{"formula": "MnFeSr4", "sg": "P2/m", "xc": "ML-DFT-r2SCAN", "elastic constant C12 [GPa]": 11}